Formula; Symmetry; Functional; Result
orthorhombic WLaSbO6; Pna2_1; ML-r2SCAN meta-GGA; electronic dielectric permittivity ε_el (r2SCAN meta-GGA) 4.61
orthorhombic ordered BeSe0.5S0.5; Pmn2_1; ML-r2SCAN meta-GGA; electronic dielectric permittivity ε_el (r2SCAN meta-GGA) 5.30
monoclinic In2GeP6; P2_1/c; ML-r2SCAN meta-GGA; electronic dielectric permittivity ε_el (r2SCAN meta-GGA) 11.5
BaHf6O13; Pm; ML-HSE06, on the structure from r2SCANh; high-frequency dielectric constant (HSE06) 4.03